# Machine-learning estimates

[ML-r2SCAN+rVV10 with HSE06 band edges] monoclinic Hf₂S₆Te (space group C2/m, no. 12), Te-site F (F_{Te}), at the defect's most favorable μ limit (remark: further charges may be stable): formation energy with Fermi level in mid gap = 1.16 eV
[ML-r2SCAN+rVV10 with HSE06 band edges] monoclinic AcAlBiGaS₆ (space group Cc, no. 9), S-site P (P_{S}), at the defect's most favorable μ limit (remark: further charges may be stable): formation energy with Fermi level in mid gap = 1.32 eV
[ML-r2SCAN with HSE06 band edges] rhombohedral As₇Cs₂Li (space group R3m, no. 160), As monovacancy (V_{As}), at the defect's most favorable μ limit (remark: further charges may be stable): formation energy with Fermi level in mid gap = 1.24 eV
[ML-r2SCAN+rVV10 with HSE06 band edges] monoclinic RbSb₂ (space group C2/m, no. 12), Sb-site Se (Se_{Sb}), at the defect's most favorable μ limit (remark: further charges may be stable): formation energy with Fermi level in mid gap = 1.04 eV
[ML-r2SCAN with HSE06 band edges] triclinic GaLu₅S₉ (space group P-1, no. 2), Ga-site Rh (Rh_{Ga}), at the defect's most favorable μ limit (remark: further charges may be stable): formation energy with Fermi level in mid gap = 1.31 eV
[ML-r2SCAN+rVV10 with HSE06 band edges] monoclinic Cd₆Er₆Mg₃S₁₆Te₂ (space group Cm, no. 8), antisite Mg on the Er sublattice (Mg_{Er}), at the defect's most favorable μ limit (remark: further charges may be stable): formation energy with Fermi level in mid gap = 0.02 eV
[ML-r2SCAN with HSE06 band edges] tetragonal F₂Sr₂Te (space group I4/mmm, no. 139), Te-site N (N_{Te}), at the defect's most favorable μ limit (remark: further charges may be stable): formation energy with Fermi level in mid gap = 2.28 eV
[ML-r2SCAN+rVV10 with HSE06 band edges] rhombohedral Sb₂Te₃ (space group R-3m, no. 166), Sb-site Sn (Sn_{Sb}), at the defect's most favorable μ limit (remark: further charges may be stable): formation energy with Fermi level in mid gap = -0.23 eV
[ML-r2SCAN+rVV10 with HSE06 band edges] BaSe (space group Fm-3m), interstitial Ba, in the growth that favours it most (remark: further charges may be stable): formation energy with Fermi level in mid gap = 1.42 eV
[ML-r2SCAN with HSE06 band edges] hexagonal AsBBa₃O₃ (space group P6₃/mmc, no. 194), B-site Be (Be_{B}), at the defect's most favorable μ limit (remark: further charges may be stable): formation energy with Fermi level in mid gap = 0.02 eV
[ML-r2SCAN+rVV10 with HSE06 band edges] monoclinic Si₃H₅CS₂O₆ (space group P2₁/c, no. 14), interstitial O (Oᵢ), at the defect's most favorable μ limit (remark: further charges may be stable): formation energy with Fermi level in mid gap = 2.06 eV
[ML-r2SCAN+rVV10 with HSE06 band edges] monoclinic Mg₃SeTe₂ (space group Cc, no. 9), Mg-site Li (Li_{Mg}), at the defect's most favorable μ limit (remark: further charges may be stable): formation energy with Fermi level in mid gap = 0.31 eV